Machine-learning estimates, not calculations

formula  method  remark  ideal work of separation [J/m²]
rock-salt ThSe (100) deposited on cubic ThN (100)  estimated r2SCAN+rVV10  -  1.2
Pm-3m LaPd3(100) on Im-3m Nb(100)  estimated r2SCAN+rVV10  -  4.4
orthorhombic SrRuO3 (100) deposited on cubic Li2AgSb (110)  estimated r2SCAN+rVV10  this method failed a lab check: work of separation  1.6
hexagonal MgB2 (10-10) deposited on orthorhombic Si2N2O (100)  estimated r2SCAN+rVV10  this method failed a lab check: work of separation  2.7
RuAl (110)/BaO (110) (rock salt type) interface  estimated r2SCAN+rVV10  this method failed a lab check: a work of adhesion's change between two substrates  1.3
hexagonal TaSi2 (10-11) deposited on α-Cr2O3 (01-12)  estimated r2SCAN+rVV10  this method failed a lab check: work of separation  2.1
B2 HoRh (111) deposited on hexagonal CrSb (0001)  estimated r2SCAN+rVV10  -  3.1
monoclinic Ni3Sn4 (20-1) deposited on rhombohedral CdCl2 (0001)  estimated r2SCAN+rVV10  this method failed a lab check: work of separation  0.3
tetragonal Ti5Te4 (100) deposited on trigonal Sb2Te (0001)  estimated r2SCAN+rVV10  -  0.3
Pnma ZrGe(010) on P213 CoSi(100)  estimated r2SCAN+rVV10  -  2.9
cubic TaN (100) deposited on cuprite Cu2O (110)  estimated r2SCAN+rVV10  this method failed a lab check: work of separation  1.7
hexagonal TaB2 (0001) deposited on CsCl-type LiTl (111)  estimated r2SCAN+rVV10  -  2.6
cubic YH2 (111) deposited on tetragonal AgTcO4 (101)  estimated r2SCAN+rVV10  this method failed a lab check: work of separation  3
bcc Nb (100) deposited on orthorhombic TiSi (110)  estimated r2SCAN+rVV10  -  3.9
bcc Mo (110) deposited on rutile IrO2 (101)  estimated r2SCAN+rVV10  -  4.9
orthorhombic Cu3Sn (001) deposited on rhombohedral Bi2Se3 (0001)  estimated r2SCAN+rVV10  this method failed a lab check: work of separation  0.4